A fitted model's guesses for possibly hypothetical materials (not calculations).

| crystal | space group | case | functional | remark | result |
|---|---|---|---|---|---|
| V$_{3}$Sb/GaP (110) Schottky junction | - | - | ML-DFT-r2SCAN | - | interface energy 0.68 J m-2 |
| InNbV$_{2}$ | Immm, #71 | neutral In monovacancy (v$_{In}$), In-rich | ML-DFT-r2SCAN | - | formation energy E$_{f}$ 2.72 eV |
| Cs3ClO5 | Cmcm | N on O's site | ML-r²SCAN with HSE06 band edges | further charges may be stable | acceptor ionization energy (0/−1) 3.22 eV |
| F$_{2}$H$_{10}$Mn$_{2}$N$_{2}$S$_{3}$ | Cmc2$_{1}$, #36 | - | ML-r²SCAN+rVV10 and HSE06 | - | static relative permittivity 6.47 |
| In$_{0.3125}$Ga$_{0.6875}$As$_{0.4375}$P$_{0.5625}$/In$_{0.25}$Ga$_{0.75}$As$_{0.5}$P$_{0.5}$ interface on GaAs(001) | - | - | ML-HSE06 + spin-orbit coupling | this method failed a lab check | valence-band offset (In$_{0.3125}$Ga$_{0.6875}$As$_{0.4375}$P$_{0.5625}$ minus In$_{0.25}$Ga$_{0.75}$As$_{0.5}$P$_{0.5}$) -0.02 eV |
| P6$_{3}$/mmc Hf$_{2}$S (10-12)/Pnma SrH$_{2}$ (011) interface | - | - | ML-r²SCAN+rVV10 with HSE06 band edges | this method failed a lab check | barrier height Φ$_{Bn}$ 0.81 eV |
| I4$_{1}$/a HfGeO$_{4}$ (112)/I4/mcm Fe$_{2}$B (101) junction | - | - | ML-r²SCAN+rVV10 | this method failed a lab check | work of separation W$_{sep}$ 2.52 J m-2 |
| Fm-3m Al (110)/F-43m TiCoSb (110) interface | - | - | ML-r²SCAN+rVV10 with HSE06 band edges | this method failed a lab check | barrier height Φ$_{Bn}$ 0.53 eV |
| IrPtSr$_{4}$ | C2/m, #12 | - | ML-DFT-r2SCAN | - | estimated E$_{g}$ 0.00 eV |
| a-Ga$_{0.7}$Hf$_{0.3}$O$_{1.65}$/4H-SiC interface | - | - | ML-r²SCAN with hybrid band edges | a learned potential made the glass; this method failed a lab check | conduction-band offset ΔE$_{c}$ (Ga$_{0.7}$Hf$_{0.3}$O$_{1.65}$ relative to 4H-SiC) -0.31 eV |
| O$_{22}$Te$_{5}$V$_{8}$ | P6$_{3}$/m, #176 | vanadium monovacancy (v$_{V}$) | ML-DFT-HSE06 | further charges may be stable | acceptor ionization energy (0/−1) 1.03 eV |
| CoFeLi$_{4}$S$_{4}$ | P3m1, #156 | Fe antisite on the Co site (Fe$_{Co}$) | ML-r²SCAN+rVV10 with HSE06 band edges | further charges may be stable | E(+1/0) - E$_{VBM}$ 0.86 eV |
| Ba3Zn3In8 | Immm | - | ML-DFT-r2SCAN | - | ω$_{p}$ 3.38 eV |
| HgSr$_{2}$ | I4/mmm, #139 | - | ML-r²SCAN+rVV10 | - | estimated E$_{g}$ 0.00 eV |
| Ni-Ti-Co metallic glass (39 at.% Ti and 10 at.% Co, balance Ni) | - | - | ML-DFT-r2SCAN | a learned potential made the glass; the modulus is about 15% above a fully relaxed glass's | Young's modulus E 121 GPa |
| Bi7Ta3O18 | P1 | W on Ta's site | ML-DFT-HSE06 | further charges may be stable | E(+1/0) - E$_{VBM}$ 2.77 eV |